Machine-learning estimates, not calculations

Task: estimate the ML-predicted HSE result for a W–Nb defect pair (W(Hf)–Nb(Hf)) in HfO2 [#29].
Answer: association energy (energy cost of separating the pair) for neutral pair from neutral constituents 0.17 eV